Estimates for ideal, clean interfaces

Crystal & Functional & Remark & W$_{sep}$ [J m⁻²] \\
\hline
film of Ti$_{2}$InN(0001) (P6$_{3}$/mmc) on Hf$_{3}$AlN(001) (Cmcm) & ML-r2SCAN+rVV10 & - & 3.72 \\
film of NdCd(100) (Pm-3m) on AgGaTe$_{2}$(101) (I-42d) & ML-r2SCAN+rVV10 & this method failed a lab check: work of separation & 2.17 \\
film of Bi$_{2}$Ru$_{2}$O$_{7}$(111) (Fd-3m) on Ti$_{5}$Si$_{3}$(0001) (P6$_{3}$/mcm) & ML-r2SCAN+rVV10 & - & 4.93 \\
film of LuIr$_{2}$(100) (Fd-3m) on Nb$_{4}$AlC$_{3}$(0001) (P6$_{3}$/mmc) & ML-r2SCAN+rVV10 & - & 4.68 \\